Neither calculated nor measured, every value below is a machine-learned model's estimate of what the named method would find. Some random noise has been added.

Question: For interstitial Pt paired with substitutional Ga on the Sn site in rutile SnO2 (No. 136), what is the pairing energy for neutral pair from neutral constituents (energy cost of separating the pair) in ML-estimated HSE06? Answer: 3.43 eV.
The ML-estimated HSE06 result for the neutral-pair binding energy of a single bismuth atom replacing Se and one iron atom in place of a host W atom side by side in monolayer WSe2 is 1.3 eV.
For one beryllium atom in place of a host Si atom at the interface that Si(001) forms with Eu (remark: an idealized interface), the minimum segregation energy (interface minus semiconductor interior, at the most favourable site) at the ML-estimated r2SCAN level of theory is -2.33 eV.
In this work, the dopant segregation energy for the Cr_i defect at the Si(001) face beneath a layer of amorphous Ga2O3 (remark: an idealized interface; a learned potential made the glass) at the ML-estimated r2SCAN level is 0.1 eV.
